Estimated by a model fitted to DFT

{"formula": "Al(111) bonded to Ti5Si3(10−10)", "xc": "estimated r²SCAN+rVV10", "remark": "this method has passed no lab check, and failed one on pairs that react", "W_sep [J/m^2]": 2.81}
{"formula": "CdP2(100) on top of BaAu2P4(001)", "xc": "estimated r²SCAN+rVV10", "W_sep [J/m^2]": 0.97}
{"formula": "FePt(001) on top of TmMg(100)", "xc": "estimated r²SCAN+rVV10", "W_sep [J/m^2]": 3.99}
{"formula": "La(111) bonded to Al-terminated AlB2(0001)", "xc": "estimated r²SCAN+rVV10", "remark": "this method has passed no lab check, and failed one on pairs that react", "W_sep [J/m^2]": 2.43}
{"formula": "TiSe(10-10) on top of YB12(100)", "xc": "estimated r²SCAN+rVV10", "W_sep [J/m^2]": 1.75}
{"formula": "Ir(100) on top of Ni3Sn4(001)", "xc": "estimated r²SCAN+rVV10", "W_sep [J/m^2]": 4.01}
{"formula": "Nb5Te4(110) on top of BaMg2As2(10-11)", "xc": "estimated r²SCAN+rVV10", "remark": "this method failed a lab check: work of separation", "W_sep [J/m^2]": 0.53}
{"formula": "ZrTe2(0001) on top of ZrIr3(100)", "xc": "estimated r²SCAN+rVV10", "W_sep [J/m^2]": 1.86}
{"formula": "BaWO4(101) on top of cubic BN(110)", "xc": "estimated r²SCAN+rVV10", "W_sep [J/m^2]": 0.36}
{"formula": "P6422 TaSi2(0001) on Pm-3m PrMg(111)", "xc": "estimated r²SCAN+rVV10", "W_sep [J/m^2]": 2.65}
{"formula": "Cu3Au(110) on top of B(01-12)", "xc": "estimated r²SCAN+rVV10", "remark": "this method failed a lab check: work of separation", "W_sep [J/m^2]": 3.25}
{"formula": "Pt(001) bonded to YAlO3(001)", "xc": "estimated r²SCAN+rVV10", "remark": "this method failed a lab check: a work of adhesion's change between two substrates", "W_sep [J/m^2]": 1.64}
{"formula": "P63/mmc Be(0001) on P4/mbm Nb3B2(111)", "xc": "estimated r²SCAN+rVV10", "W_sep [J/m^2]": 4.05}
{"formula": "P63/mmc Ru(10-11) on Pm-3m CuAu3(110)", "xc": "estimated r²SCAN+rVV10", "W_sep [J/m^2]": 3.49}
{"formula": "LaNi2(100) on top of InN(0001)A", "xc": "estimated r²SCAN+rVV10", "remark": "this method failed a lab check: work of separation", "W_sep [J/m^2]": 3.18}
{"formula": "NiGe(001) on top of CoAl(110)", "xc": "estimated r²SCAN+rVV10", "W_sep [J/m^2]": 2.86}
{"formula": "C2/m TiO(20-1) on P42/mnm CoGa3(001)", "xc": "estimated r²SCAN+rVV10", "W_sep [J/m^2]": 2.35}
{"formula": "SiB3(110) on top of Cs2HgO2(110)", "xc": "estimated r²SCAN+rVV10", "W_sep [J/m^2]": 1.72}
{"formula": "Mg(10-10) on top of YSb(100)", "xc": "estimated r²SCAN+rVV10", "W_sep [J/m^2]": 0.99}
{"formula": "Ta(100) on top of CuBSe2(103)", "xc": "estimated r²SCAN+rVV10", "remark": "this method failed a lab check: work of separation", "W_sep [J/m^2]": 2.72}
{"formula": "ScRh3(110) on top of hexagonal BN(0001)", "xc": "estimated r²SCAN+rVV10", "remark": "this method failed a lab check: work of separation", "W_sep [J/m^2]": 0.91}
{"formula": "Fddd TiGe2(111) on Fd-3m C(111)", "xc": "estimated r²SCAN+rVV10", "remark": "this method failed a lab check: work of separation", "W_sep [J/m^2]": 4.26}
{"formula": "Ir2P(110) on top of RuB2(110)", "xc": "estimated r²SCAN+rVV10", "W_sep [J/m^2]": 4.07}
{"formula": "I-4 Ti3Ge(110) on P3121 BeF2(10-10)", "xc": "estimated r²SCAN+rVV10", "remark": "this method failed a lab check: work of separation", "W_sep [J/m^2]": 1.11}